The following values are all machine-learning estimates of the named functional's results, rather than calculations or measurements. Some random noise has been added.

For the association energy (> 0 is attractive) for neutral pair from neutral constituents for Mo on Ge's site next to interstitial W in diamond-cubic Ge (Fd-3m), the surrogate HSE06 value is 2.2 eV.
According to surrogate r²SCAN, the relaxed interfacial work of separation for Pt(001) on delafossite-structured PtCoO2(11-20) with 5.8 Ti atoms per square nanometre between them (remark: not checked against measurements) equals 2.9 J/m².
For In(101) bonded to Al-terminated 211 MAX-structured Ti2AlN(0001) with 13.1 atoms of C per square nanometre in between (remark: this method has passed no lab check, and failed one on pairs that react), the relaxed adhesion energy (work per area to split the interface, minimized over which surface keeps the impurity) expected from surrogate r2SCAN+rVV10 is 0.9 J/m².
For the relaxed separation energy per unit area for the interface between W(110) and tugarinovite-structured WO2(111) containing an amount of N equivalent to 0.19 ML (remark: this method has passed no lab check, and failed one on pairs that react), the surrogate r2SCAN+rVV10 value is about 2.3 J/m².
For a nearest-neighbor Te_O–Al_La pair in hexagonal lanthanum sesquioxide, the surrogate HSE06 binding energy (positive if they attract) (between neutral defects) is 0.9 eV.
Method: surrogate r²SCAN; property: segregation energy; structure: an extra B atom between lattice sites at the buried interface of Rh-covered Ge(110) (remark: an idealized interface); value: -3.1 eV.
Our surrogate r²SCAN estimate of the interfacial segregation energy for the TaCr2/Si(111) interface with a single Co interstitial (remark: an idealized interface) is about -1.63 eV.
Checked the surrogate HSE06 total binding energy for a vacancy whose nearest neighbours include three Zn and one C in Ge (germanium) (remark: all defects neutral) and got about 2.4 eV.
Note that the surrogate r2SCAN+rVV10 relaxed interfacial work of separation for Ti(0001) on WC-terminated ζ-Fe2N-structured W2C(110) with O at 2/3 monolayer coverage trapped beneath the film (remark: this method has passed no lab check, and failed one on pairs that react) is 3.5 J/m².
For a system consisting of a Bi–P defect pair (Bi$_\text{Se}$–P$_\text{Se}$) in ZnSe (zinc selenide), the surrogate HSE06 E$_b$ (energy cost of separating the pair) for neutral pair from neutral constituents is 0.6 eV.
This section concerns the Pt_Ge–Li_i pair in α-Ge, whose pair binding energy for neutral defects (positive = bound) in surrogate HSE06 is 1.2 eV.
Estimated dopant segregation energy (best interface site relative to the semiconductor interior, negative if the interface is preferred) for an interface between Mo3Si and Si(111) containing Au at an interstitial site (remark: an idealized interface) (surrogate r²SCAN): -1.65 eV.
Result for interstitial Ti in the interfacial region of Pt/Ge(110) (remark: an idealized interface), surrogate r²SCAN level, segregation energy: -3.47 eV.
If you need the best-site segregation energy for a single S interstitial at the junction of Yb3Ge5 and Ge(111) (remark: an idealized interface), surrogate r²SCAN gives -4.56 eV.
For the Na(110)/litharge-structured SnO(001) junction incorporating N at a dose of 2.6e14 cm^-2 (remark: this method failed a lab check: a work of adhesion's change between two substrates), surrogate r2SCAN+rVV10 gives the work of separation after relaxation as about 0.5 J/m².
In this work, the work of adhesion (energy per area to part the interface into relaxed surfaces, leaving the impurity where the energy is lower) for a film of Ru(0001) on HfO2(001) (tetragonal zirconia type) with C at 2.6 atoms per nm² at the interface (remark: this method failed a lab check: a work of adhesion's change between two substrates) at the surrogate r2SCAN+rVV10 level is about 1.5 J/m².
Result for La(111) in contact with B-terminated CuAl2-structured Ta2B(001) across an interface containing O impurities at 5.2e14 cm⁻² (remark: this method has passed no lab check, and failed one on pairs that react), surrogate r2SCAN+rVV10 level, interfacial work of separation (both surfaces relaxed, impurity retained by the one that binds it more strongly): about 2.2 J/m².
